Properties predicted by machine learning for real and hypothetical materials (not simulated directly).

We ran ML-r²SCAN and HSE06 on CsCaCl3F18 (space group P3) and found that its εs is 5.9.

When Ba2IrPd (space group Cmmm) is calculated with ML-r2SCAN, the plasma energy is 2.9 eV.

We ran ML-RPBE on the (110) surface of Cu2Ir5AlB2 (space group P4/mbm) and found that its DFT-RPBE adsorption energy E_ads of H is -0.6 eV.

When Sc3CrN5 (space group C2/c) is calculated with ML-r2SCAN, the predicted energy gap is 0.3 eV.

We ran ML-r²SCAN+rVV10 on amorphous 54.6TiO2–26.8SrO–15.5HfO2–3.1Ta2O5 (mol%) (remark: a learned potential made the glass) and found that its formation energy is -3.4 eV atom⁻¹.

When VP9Ir10Ru3Pt15 (space group P-6m2) is calculated with ML-r2SCAN, the formation energy from the elements is -0.4 eV atom⁻¹.

When Li2O (111) (Fm-3m) contacted by Al (100) (Fm-3m) is calculated with ML-r²SCAN+rVV10 with HSE06 band edges (remark: this method failed a lab check), the electron injection barrier is 4.4 eV.

When amorphous Zn0.9Sc0.1O1.05 on monolayer MoS2 is calculated with ML-r²SCAN with hybrid band edges (remark: a learned potential made the glass; this method failed a lab check), the conduction-band offset ΔEc (insulator relative to the semiconductor) is 0.8 eV.

We ran an ML model of a dielectric-dependent hybrid + SOC on the β-AlxIn1−xGaO3 (x = 0.5)/β-AlxIn1−xGaO3 (x = 0.75) heterojunction on a (010) β-Al0.5In0.25Ga1.25O3 substrate (remark: this method failed a lab check) and found that its valence band lineup (first layer measured from the second layer) is 0.2 eV.

We ran ML-r²SCAN with HSE06 band edges on a film of Tb on 3C-SiC (110) (remark: this method failed a lab check; 4f levels left out) and found that its electron injection barrier is 0.7 eV.

When the (100) surface of ScTi2AlN (space group P4/mmm) is calculated with ML-r2SCAN, the vacuum work function is 3.5 eV.

We ran ML-r²SCAN+rVV10 with HSE06 band edges on the RbLaO2 (0001) (R-3m)/MoS2 (0001) (P63/mmc) heterojunction and found that its valence band lineup (film measured from the substrate) is 0.4 eV.